Crystal & Space group & Method & Abbe number \\
\hline
PbSiO3 & P2/c & ML-r²SCAN shifted to the HSE06 gap & 32 \\
C$_5$H$_9$N$_9$ & P2$_1$/m & ML-r²SCAN shifted to the HSE06 gap & 31 \\